Machine-learning estimates, not calculations

| crystal | space group | system | method | remark | result |
|---|---|---|---|---|---|
| wurtzite AlN | - | Zn–Zn defect pair (Zn_Al–Zn_Al) | surrogate HSE06 | shallow levels aren't counted | acceptor ionization energy (0/1-) 0.81 eV |
| m-ZrO2 | - | F–Cl defect pair (F_i–Cl_i) | ML-HSE06 | shallow levels aren't counted | (1-/2-) charge transition level above the VBM 3.75 eV |
| theta-Al2O3 | - | N–Ag defect pair (N_O–Ag_Al) | ML-estimated HSE06 | shallow levels aren't counted | (2-/3-) charge transition level above the VBM 4.25 eV |
| 2H-WSe2 | P6_3/mmc | Na–Hf defect pair (Na_W–Hf_W) | estimated HSE06 | shallow levels aren't counted | (2-/3-) charge transition level above the VBM 1.13 eV |
| HfZrO4 | Pc | Al on Hf's site next to interstitial K, an ordered alloy | ML-predicted HSE06 | shallow levels aren't counted | (0/2-) charge transition level above the VBM 5.58 eV |
| monoclinic HfO2 | - | Li–Nb defect pair (Li_i–Nb_Hf) | ML-HSE06 | shallow levels aren't counted | (1-/2-) charge transition level above the VBM 5.66 eV |
| diamond cubic Si | - | W–Pt defect pair (W_Si–Pt_Si) | ML-estimated HSE06 | shallow levels aren't counted | (1+/0) charge transition level above the VBM 0.61 eV |
| bixbyite In2O3 | Ia-3 | S on O's site next to Sn on In's site | ML-estimated HSE06 | shallow levels aren't counted | (3+/1+) charge transition level above the VBM 1.12 eV |